The following values are all machine-learning estimates of the named functional's results, rather than calculations or measurements. Some random noise has been added.

The short answer is that the surrogate HSE06 neutral-state binding energy for SiGe (F-43m) with Ag at an interstitial site sitting right next to interstitial Li is 0.72 eV.
For a system consisting of one Mn atom in an interstitial position as a nearest neighbour of the W-on-Ge substitution in Ge (Fd-3m) (remark: all defects neutral), the surrogate HSE06 defect-defect binding energy is 2.15 eV.
The value we adopt for the surrogate HSE06 neutral-interstitial binding energy of a single S interstitial added to a cluster of two In substituted next to a vacancy in silicon is 4.7 eV.
For an extra Al atom between lattice sites attached to a monovacancy with one Bi substituted in its first shell in germanium (remark: all defects neutral), surrogate HSE06 gives the binding energy of the added interstitial as about 4.43 eV.
The entry for monoclinic HfO2 containing Ta occupying one Hf site and Pd at a site normally held by Hf as nearest neighbours records the surrogate HSE06 defect-pair binding energy (all species neutral, positive for attraction) as about 4.3 eV.
Our surrogate HSE06 estimate of the neutral binding energy (referenced to the two isolated neutral defects, positive if pairing is favoured) for germanium with the Mg_Ge substitutional defect sitting right next to one Na atom in place of a host Ge atom is 2.02 eV.
With the surrogate r2SCAN functional, the bulk-to-interface transfer energy (dopant energy at the best interface site minus that in the semiconductor) for the S_i defect at the boundary between Si(111) and a film of VIr3 (relaxed from COD 1538096) (remark: an idealized interface) works out to about -2.1 eV.
If surrogate r2SCAN is used for PdSi(011) (MnP structure) coated with Re(0001), with O at 8.9 atoms per nm² at the boundary (remark: not checked against measurements), the resulting work of adhesion (energy per area to part the interface into relaxed surfaces, leaving the impurity where the energy is lower) is about 1.0 J/m².
The surrogate r2SCAN data give the segregation energy (negative when the best interface site is more stable than a site inside the semiconductor) for the Nb_i defect at the junction of TaV2 (relaxed from COD 1527465) and Si(110) (remark: an idealized interface) as -3.0 eV.
For Mg on a host lattice site adjacent to the Co-on-C substitution in diamond (remark: all defects neutral), the surrogate HSE06 pairwise binding energy is 2.6 eV.
Density functional theory with surrogate HSE06 puts the defect binding energy (pair and separate parts all uncharged, positive means bound) for a single Ta interstitial in the first coordination shell of an extra Mn atom between lattice sites in zinc-blende GaP at 1.8 eV.
For a substitutional Ga atom at the interface between ZrW2 (relaxed from COD 1540828) and Si(001) (remark: an idealized interface), surrogate r2SCAN gives the minimum segregation energy (interface minus semiconductor interior, at the most favourable site) as -1.2 eV.
Within surrogate r2SCAN, the interface segregation energy (referenced to the dopant inside the semiconductor, negative if the best interface site attracts it) for an interface between Sr and Ge(001) containing H at an interstitial site (remark: an idealized interface) comes to -1.5 eV.
